Machine-learning estimates for real and hypothetical materials (not simulated directly)

Calculations on Co21B6Sb2 [Fm-3m] with ML-r2SCAN yield an α_V/3 at 300 K of 12.7 ×10⁻⁶ K⁻¹. Calculations on a Mg3Sb2(0001) [P-3m1]/Bi2Se3(0001) [R-3m] stack with ML-r2SCAN+rVV10 with HSE06 band edges yield a valence band offset of Mg3Sb2 with respect to Bi2Se3 of 1.37 eV. With ML-r2SCAN+rVV10, we obtain for a neutral S monovacancy (VS) in Sb3AsS6 [P21/m] (μ_S at the S-rich limit) a formation enthalpy of 0.68 eV. With ML-HSEsol, we obtain for Ca3AgK5I12 [P1] a predicted bandgap of 4.49 eV. With ML-r2SCAN+rVV10, we obtain for the V2O5(001) [P21/m]/Al2O3(01-12) [R-3c] interface (remark: this method failed a lab check) a work of separation of 0.56 J m-2. With ML-HSE06, on the structure from r2SCAN, we obtain for AuBaO2 [C2/m] a HSE06 electronic dielectric constant of 4.87. With an ML model of the study of adsorption in HSE06+D4 (starting from r2SCAN's structures), we obtain for the AgRhCa4 (112) surface [P4/mmm] an adsorption energy E_ads of CH3 calculated using HSE06 with the D4 dispersion correction of 0.10 eV. With ML-r2SCAN+rVV10, we obtain for the BaHBr(001) [P4/nmm]/Ca4Sb2O(001) [I4/mmm] interface (remark: this method failed a lab check) a work of separation of 0.45 J m-2.